Estimated by a model fitted to DFT

[estimated r²SCAN+rVV10] cubic Ta3Al2C(110)/orthorhombic barium titanate (010) junction (remark: this method failed a lab check: work of separation): work of separation (WoS) = 2.02 J m-2
[estimated r²SCAN+rVV10] Rh(001) on Zr-ended SrZrO3(010) (orthorhombic perovskite structure) (remark: this method failed a lab check: a work of adhesion's change between two substrates): interfacial cleavage energy = 1.71 J m-2
[estimated r²SCAN+rVV10] strontium(001)/nickel monosilicide (210) (MnP type) interface (remark: this method has passed no lab check, and failed one on pairs that react): interfacial cleavage energy = 2.23 J m-2
[estimated r²SCAN+rVV10] rhombohedral PdCoO2(01-12)/cubic lanthanum antimonide (100) junction: work of separation (WoS) = 1.79 J m-2
[estimated r²SCAN+rVV10] cubic lithium(110)/hafnium oxide (110) (Pca2_1) junction (remark: this method failed a lab check: work of separation): work of separation (WoS) = 1.66 J m-2
[estimated r²SCAN+rVV10] tetragonal Nb21S8(110)/orthorhombic AuSn4(001) junction: work of separation (WoS) = 3.01 J m-2
[estimated r²SCAN+rVV10] cubic sodium(100)/cubic aluminum phosphide (110) junction (remark: this method failed a lab check: work of separation): work of separation (WoS) = 0.75 J m-2
[estimated r²SCAN+rVV10] tetragonal manganese aluminum (001)/hexagonal scandium monotelluride (10-11) junction: work of separation (WoS) = 2.12 J m-2
[estimated r²SCAN+rVV10] P63/mmc Mg(0001) on Fm-3m LaN(100) (remark: this method failed a lab check: work of separation): work of separation (WoS) = 0.8 J m-2
[estimated r²SCAN+rVV10] tetragonal CoPt(101)/trigonal palladium thiophosphate (0001) junction (remark: this method failed a lab check: work of separation): work of separation (WoS) = 1.15 J m-2
[estimated r²SCAN+rVV10] cubic palladium diantimonide (111)/cubic LaRh2(111) junction: work of separation (WoS) = 3.01 J m-2
[estimated r²SCAN+rVV10] cubic ScNiBi(110)/orthorhombic zinc orthostannate (010) [spinel (110)] junction: work of separation (WoS) = 2.61 J m-2
[estimated r²SCAN+rVV10] hexagonal niobium diboride (10-11)/tetragonal ruthenium dioxide (110) junction: work of separation (WoS) = 2.59 J m-2
[estimated r²SCAN+rVV10] cubic cesium auride (110)/trigonal Mg3Nb6O11(11-20) junction: work of separation (WoS) = 1.36 J m-2
[estimated r²SCAN+rVV10] cubic strontium oxide (100)/tetragonal copper tungsten sulfide (001) junction: work of separation (WoS) = 0.36 J m-2
[estimated r²SCAN+rVV10] tetragonal Ta2Se(001)/tetragonal barium titanate (110) junction (remark: this method failed a lab check: work of separation): work of separation (WoS) = 0.43 J m-2
[estimated r²SCAN+rVV10] hexagonal beryllium(10-11)/monoclinic hafnium tritelluride (001) junction: work of separation (WoS) = 0.76 J m-2
[estimated r²SCAN+rVV10] cubic molybdenum(111)/hexagonal titanium(10-11) junction: work of separation (WoS) = 5.28 J m-2
[estimated r²SCAN+rVV10] trigonal lanthanum oxide (0001)/tetragonal CaGeN2(110) junction: work of separation (WoS) = 1.41 J m-2
[estimated r²SCAN+rVV10] cubic ScRh3(110)/cubic titanium carbide (100) junction: work of separation (WoS) = 3.26 J m-2
[estimated r²SCAN+rVV10] cubic molybdenum(100)/hexagonal zirconium monotelluride (11-20) junction: work of separation (WoS) = 2.98 J m-2
[estimated r²SCAN+rVV10] orthorhombic Pt3Ge2(001)/monoclinic hafnium oxide (111) junction (remark: this method failed a lab check: work of separation): work of separation (WoS) = 0.81 J m-2
[estimated r²SCAN+rVV10] R-3m KLaS2(0001) on Pca21 ZrO2(100): work of separation (WoS) = 0.29 J m-2
[estimated r²SCAN+rVV10] cubic lithium sulfide (110)/cubic cadmium fluoride (110) junction: work of separation (WoS) = 1.76 J m-2
[estimated r²SCAN+rVV10] hexagonal magnesium(0001)/orthorhombic BiTi8O7(010) junction: work of separation (WoS) = 1.11 J m-2
[estimated r²SCAN+rVV10] zirconium(0001)/hafnium oxide (001) (tetragonal zirconia structure) interface (remark: this method failed a lab check: a work of adhesion's change between two substrates): interfacial cleavage energy = 2.42 J m-2
[estimated r²SCAN+rVV10] tetragonal iron platinum (001)/tetragonal strontium molybdate (001) junction (remark: this method failed a lab check: work of separation): work of separation (WoS) = 1.47 J m-2
[estimated r²SCAN+rVV10] trigonal Ni2In3(0001)/monoclinic Ag2SiS3(10-1) junction (remark: this method failed a lab check: work of separation): work of separation (WoS) = 0.72 J m-2
[estimated r²SCAN+rVV10] tetragonal tin(110)/cubic magnesium scandium sulfide (110) junction (remark: this method failed a lab check: work of separation): work of separation (WoS) = 0.71 J m-2
[estimated r²SCAN+rVV10] P-62m TaN(10-10) on Pnma Nb2C(100): work of separation (WoS) = 4.29 J m-2
[estimated r²SCAN+rVV10] Pm-3m TiTc(110) on Pnma LaYO3(001) (remark: this method failed a lab check: work of separation): work of separation (WoS) = 2.05 J m-2
[estimated r²SCAN+rVV10] hexagonal cobalt(10-10)/rhombohedral LaCuO2(11-20) junction (remark: this method failed a lab check: work of separation): work of separation (WoS) = 1.2 J m-2